ML-r2SCAN+rVV10 predicts that Cs4K2BiP in P1 has a hydrostatic bulk modulus of 10 GPa.
ML-DFT-r2SCAN predicts that Zr2Ag in I4/mmm, #139 has a hydrostatic bulk modulus of 107 GPa.
ML-DFT-r2SCAN gives Ca4Sb6F19 in I23, #197 a hydrostatic bulk modulus of 31 GPa.
ML-r2SCAN+U predicts that Ca2MnTeO6 in R3, #146 has a hydrostatic bulk modulus of 116 GPa.
ML-r2SCAN+rVV10 predicts that P4Se3 (tetraphosphorus triselenide) in R-3m, #166 has a hydrostatic bulk modulus of 23 GPa.
ML-DFT-r2SCAN predicts that Ra3SrO4 in Cmmm, #65 has a hydrostatic bulk modulus of 73 GPa.
ML-DFT-r2SCAN gives Y5AgIr4 in P4/mmm, #123 a hydrostatic bulk modulus of 116 GPa.
ML-DFT-r2SCAN predicts that Er8CoPt3 in P63mc, #186 has a hydrostatic bulk modulus of 74 GPa.
ML-DFT-r2SCAN gives Mn2NiPd4Rh in P21/m, #11 a hydrostatic bulk modulus of 167 GPa.
ML-DFT-r2SCAN gives La2GaNb5 in Amm2, #38 a hydrostatic bulk modulus of 85 GPa.
ML-DFT-r2SCAN predicts that CsLiUF8 in I-4, #82 has a hydrostatic bulk modulus of 22 GPa.
ML-r2SCAN+U predicts that YCr3Ni4O12 in Im-3 has a hydrostatic bulk modulus of 219 GPa.